| Compound | Symmetry | System | Method | Mean tensile surface stress (τ11 + τ22)/2 [N/m] |
|---|---|---|---|---|
| orthorhombic dinickel silicide(100) slab | Pnma | - | ML-r2SCAN | 1.92 |
| triclinic AlVCoAu₂(110) slab | P1 | - | ML-r2SCAN | 1.87 |
| monoclinic Ca₄WN₄Cl₂(100) slab | P2₁/m | - | ML-r2SCAN+rVV10 | 0.32 |
| tetragonal ZnIn(100) slab | P4/mmm | - | ML-r2SCAN | 0.81 |
| orthorhombic magnesium manganese silicate(001) slab | Imma | - | ML-r2SCAN | 1.31 |
| monoclinic ZnGeSe(100) slab | P2₁/m | - | ML-r2SCAN+rVV10 | 0.14 |
| cubic CaHgGa₃(111) slab | Pm3̄m | - | ML-r2SCAN | 1.02 |
| tetragonal Pd₁₂P₅(110) slab | I4/m | - | ML-r2SCAN | 1.44 |
| orthorhombic MnCoGe(001) slab | - | - | ML-r2SCAN | 0.68 |
| VCo2B4 | Immm | (011) surface | ML-r2SCAN | 2.04 |
| CaCo2(PO4)2 | P-1 | (001) surface | ML-r2SCAN+U | -0.16 |
| cubic Li₂BiO₄(111) slab | Fd3̄m | - | ML-r2SCAN | -0.37 |